GeSb (P6/mmm, #191) / ML-r2SCAN+rVV10 / formation energy per atom: 0.11 eV per atom
potassium calcium lutetium sulfide K2CaLu12S20 (P2_1/c, #14) / ML-DFT-r2SCAN / formation energy per atom: -2.27 eV per atom